## crystalline AgHf electrode on a-ZrO<sub>2</sub>, with 7 O/nm² at the interface
ML-r2SCAN meta-GGA results
remark: a learned potential made the glass; this method failed a lab check
effective work function of the metal on the dielectric: 3.61 eV

## WIn electrode on a-Al<sub>2</sub>O<sub>3</sub>
ML-r2SCAN meta-GGA results
remark: a learned potential made the glass; this method failed a lab check
effective work function of the metal on the dielectric: 4.16 eV

## Fe<sub>3</sub>Bi electrode on a-HfO<sub>2</sub>
ML-r2SCAN meta-GGA results
remark: a learned potential made the glass; this method failed a lab check
effective work function of the metal on the dielectric: 4.34 eV

## crystalline NiN on amorphous HfSiO4
ML-r2SCAN meta-GGA results
remark: a learned potential made the glass; this method failed a lab check
effective work function of the metal on the dielectric: 4.67 eV

## CoIn electrode on a-HfO<sub>2</sub>, with 2 O/nm² at the interface
ML-r2SCAN meta-GGA results
remark: a learned potential made the glass; this method failed a lab check
effective work function of the metal on the dielectric: 4.47 eV

## WZn electrode on a-HfO<sub>2</sub>, with 7 O/nm² at the interface
ML-r2SCAN meta-GGA results
remark: a learned potential made the glass; this method failed a lab check
effective work function of the metal on the dielectric: 4.50 eV

## CaCo on amorphous SiO2
ML-r2SCAN meta-GGA results
remark: a learned potential made the glass; this method failed a lab check
effective work function of the metal on the dielectric: 2.95 eV

## crystalline Sc electrode on a-ZrO<sub>2</sub>
ML-r2SCAN meta-GGA results
remark: a learned potential made the glass; this method failed a lab check
effective work function of the metal on the dielectric: 3.49 eV

## Ru<sub>3</sub>V electrode on a-HfO<sub>2</sub>
ML-r2SCAN meta-GGA results
remark: a learned potential made the glass; this method failed a lab check
effective work function of the metal on the dielectric: 4.21 eV

## crystalline Pb<sub>3</sub>MoN<sub>4</sub> electrode on a-ZrO<sub>2</sub>
ML-r2SCAN meta-GGA results
remark: a learned potential made the glass; this method failed a lab check
effective work function of the metal on the dielectric: 4.08 eV

## largely disordered SrBa electrode on a-Al<sub>2</sub>O<sub>3</sub>
ML-r2SCAN meta-GGA results
remark: a learned potential made the glass; this method failed a lab check
effective work function of the metal on the dielectric: 3.17 eV

## largely disordered Zr<sub>3</sub>Ti electrode on a-ZrO<sub>2</sub>, with 7 O/nm² at the interface
ML-r2SCAN meta-GGA results
remark: a learned potential made the glass; this method failed a lab check
effective work function of the metal on the dielectric: 3.53 eV

## LuTc electrode on a-ZrO<sub>2</sub>
ML-r2SCAN meta-GGA results
remark: a learned potential made the glass; this method failed a lab check
effective work function of the metal on the dielectric: 3.59 eV

## CuSi on amorphous Al2O3
ML-r2SCAN meta-GGA results
remark: a learned potential made the glass; this method failed a lab check
effective work function of the metal on the dielectric: 4.21 eV

## CrAu electrode on a-HfO<sub>2</sub>
ML-r2SCAN meta-GGA results
remark: a learned potential made the glass; this method failed a lab check
effective work function of the metal on the dielectric: 4.24 eV

## Mo<sub>3</sub>Cd electrode on a-SiO<sub>2</sub>
ML-r2SCAN meta-GGA results
remark: a learned potential made the glass; this method failed a lab check
effective work function of the metal on the dielectric: 3.89 eV